Machine-learning estimates, not calculations

scandium digermanide (021) (Cmcm)/Nb₅Se₄ (100) (I4/m) junction; ML-predicted r²SCAN+rVV10; work of interfacial separation 1.11 J m⁻²
barium magnesium tungstate (100) (Fm3̄m)/rubidium germanium iodide (100) (Pm3̄m) junction; ML-predicted r²SCAN+rVV10; work of interfacial separation 0.78 J m⁻²
F-43m BeTe(110) on P-4m2 InGaP2(112) [zincblende (110)]; ML-predicted r²SCAN+rVV10; work of interfacial separation 1.51 J m⁻²
yttrium disilicide (101̄1) (P6/mmm)/sodium bifluoride (112̄0) (R3̄m) junction; ML-predicted r²SCAN+rVV10 (remark: this method failed a lab check: work of separation); work of interfacial separation 0.67 J m⁻²
magnesium scandium sulfide (110) (Fd3̄m)/yttrium fluoride (010) (Pnma) junction; ML-predicted r²SCAN+rVV10; work of interfacial separation 0.68 J m⁻²
R-3c AlF3(01-12) on R-3m KNdTe2(10-14); ML-predicted r²SCAN+rVV10; work of interfacial separation 0.69 J m⁻²
silver (111)/corundum-type indium oxide (011̄2) interface; ML-predicted r²SCAN+rVV10 (remark: this method failed a lab check: a work of adhesion's change between two substrates); work of separation (WoS) 1.3 J m⁻²
cesium fluoride (100) (Fm3̄m)/lithium niobate (112̄0) (R3c) junction; ML-predicted r²SCAN+rVV10; work of interfacial separation 0.61 J m⁻²